- Bi2(SO4)3 in R-3c, (01-12) surface: ML-r²SCAN surface energy γ 0.26 J/m2
- Sm$_3$WO$_6$Cl$_3$ (12$\bar{3}$0) surface in P6$_3$/m, No. 176: ML-r²SCAN surface energy γ 0.70 J/m2